crystal & functional & remark & predicted optical gap E$_{opt}$ from Tauc extrapolation [eV] \\
\hline
amorphous Zr60Si32Y8 oxide & ML-r2SCAN with HSE06's shift & a learned potential made the glass; this method failed a lab check & 5.40 \\
a-Si$_{0.8}$B$_{0.17}$Ca$_{0.03}$O$_{0.48}$N$_{0.94}$ & ML-r2SCAN with HSE06's shift & a learned potential made the glass; this method failed a lab check & 4.77 \\